Estimates from a network trained on simulations for materials that may not exist (not simulated directly):

We ran ML-r2SCAN+rVV10 with HSE06 band edges on the Pb (111)–1L-PtTe<sub>2</sub> interface (remark: this method failed a lab check) and found that its electron barrier height is 0.62 eV. We ran ML-r2SCAN on the V<sub>Be</sub>[0] defect in orthorhombic Be<sub>2</sub>SiO<sub>4</sub> (beryllium silicate) (space group Pbam, No. 55) (under beryllium-rich conditions) and found that its defect formation enthalpy ΔH<sub>f</sub> is 8.37 eV. When cubic Hf<sub>5</sub>Si<sub>3</sub> (space group Pm-3n, No. 223) is calculated with ML-r2SCAN, the modulus of rigidity is 78 GPa. We ran ML-HSE06 on tetragonal LaThCo<sub>4</sub>Ni<sub>3</sub>SnHg (space group P4/nmm, No. 129) and found that its predicted energy band gap is 0.00 eV. When monoclinic Zn<sub>4</sub>MnTe<sub>5</sub> (space group Cm, No. 8) is calculated with ML-r2SCAN and r2SCAN+rVV10, the static dielectric constant is 10.0. We ran ML-r2SCAN with HSE06 band edges on TaNi2Ga on ZnTe(110) (remark: this method failed a lab check) and found that its electron barrier height is 1.03 eV. When Sc2CrCO6 (space group P21/c) is calculated with ML-r2SCAN+U (remark: without LO-TO splitting), the highest optical phonon frequency at Γ is 1148 cm-1. We ran ML-HSE06 on tetragonal CsBe<sub>4</sub>As<sub>3</sub> (space group P4/mmm, No. 123) and found that its predicted energy band gap is 1.13 eV.